Compound	Symmetry	Theory	Shear modulus [GPa]
ScVRu4	F-43m	ML-DFT-r2SCAN	52
SrCa4O5	C2/m	ML-DFT-r2SCAN	74
Ca14Hf3O20	No. 225	ML-DFT-r2SCAN	69
Ca2AuN	R-3m	ML-DFT-r2SCAN	32.4
Mg3Si8B4W6	Cm	ML-DFT-r2SCAN	137
Pd5Ru3	C2/c	ML-DFT-r2SCAN	88
YbCoGaO4	R3m	ML-r²SCAN+U	62
ordered InTe0.3Se0.2S2.5	No. 15	ML-r²SCAN+rVV10	16.7